Surrogate-model predictions

Crystal & Functional & Remark & Result \\
\hline
I4/mcm V5Si3(100) on P4/mmm TiAlN2(001) [rock salt (100)] & estimated r2SCAN+rVV10 & - & ideal work of separation (W_sep) 3.43 J m-2 \\
tetragonal Nb₅Ge₃(101)/orthorhombic BaAg₂(011) & estimated r2SCAN+rVV10 & - & ideal work of separation (W_sep) 1.74 J m-2 \\
skutterudite IrAs₃(100)/orthorhombic PdSe₂(001) & estimated r2SCAN+rVV10 & - & ideal work of separation (W_sep) 0.67 J m-2 \\
Fd-3m LiGa(111) on F-43m BeS(110) & estimated r2SCAN+rVV10 & this method failed a lab check: work of separation & ideal work of separation (W_sep) 0.45 J m-2 \\
tetragonal ZrAl₃(001)/hexagonal WS₂(0001) & estimated r2SCAN+rVV10 & this method failed a lab check: work of separation & ideal work of separation (W_sep) 0.59 J m-2 \\
Td-TaIrTe₄(001)/C49 ZrSi₂(010) & estimated r2SCAN+rVV10 & - & ideal work of separation (W_sep) 1.41 J m-2 \\
C15 YRh₂(110)/monoclinic Bi₂O₃(010) & estimated r2SCAN+rVV10 & this method failed a lab check: work of separation & ideal work of separation (W_sep) 1.94 J m-2 \\
cubic HfRu(100)/tetragonal AlGaAs₂(112) [zincblende (110)] & estimated r2SCAN+rVV10 & this method failed a lab check: work of separation & ideal work of separation (W_sep) 3.31 J m-2 \\
fcc Au(110)/orthorhombic AgCuS(110) & estimated r2SCAN+rVV10 & this method failed a lab check: work of separation & ideal work of separation (W_sep) 1.5 J m-2 \\
tetragonal Co₂B(101)/monoclinic BaTi₂O₅(101̄) & estimated r2SCAN+rVV10 & this method failed a lab check: work of separation & ideal work of separation (W_sep) 1.36 J m-2 \\
Ni(001) on top of A-type sesquioxide-structured La₂O₃(0001) & estimated r2SCAN+rVV10 & this method failed a lab check: a work of adhesion's change between two substrates & separation work 1.57 J m-2 \\
δ-NbN(100)/orthorhombic NbB(001) & estimated r2SCAN+rVV10 & - & ideal work of separation (W_sep) 3.48 J m-2 \\